Calculated results with some random noise added

{"compound": "ferroelectric orthorhombic HfO2", "system": "nitrogen–strontium complex (N_O–Sr_Hf)", "method": "approximate HSE06", "pairing energy for neutral defects (energy cost of separating the pair) [eV]": 2.54}
{"compound": "monoclinic ZrO2", "space_group": "P21/c", "system": "chlorine–yttrium complex (Cl_O–Y_Zr)", "method": "approximate HSE06", "pairing energy for Cl_O^+1 + Y_Zr^-1 → (Cl_O–Y_Zr)^0 (energy cost of separating the pair) [eV]": 0.8}
{"compound": "sinoite (Si2N2O)", "system": "aluminum–hydrogen complex (Al_Si–H_i)", "method": "approximate HSE06", "pairing energy for EF = Ev + Eg/2 (energy cost of separating the pair) [eV]": 0.83}
{"compound": "wurtzite GaN", "space_group": "P63mc", "system": "phosphorus–sulfur complex (P_N–S_N)", "method": "approximate HSE06", "pairing energy for EF = Ev + Eg/2 (energy cost of separating the pair) [eV]": -0.08}